Surrogate-model predictions

With ML-estimated r2SCAN+rVV10, we obtain for Ni3Se2(01-12) deposited on Sr3SiO(100) (remark: this method failed a lab check: work of separation) a work of separation of 1.5 J/m^2.

With ML-estimated r2SCAN+rVV10, we obtain for Nb(110) deposited on Ir4Si5(001) a work of separation of 4.2 J/m^2.

With ML-estimated r2SCAN+rVV10, we obtain for NbSb2(10-1) deposited on Ir(110) a work of separation of 3.4 J/m^2.

Calculations on ScSb(100) deposited on Ag2ZnSnS4(110) with ML-estimated r2SCAN+rVV10 (remark: this method failed a lab check: work of separation) yield a work of separation of 0.7 J/m^2.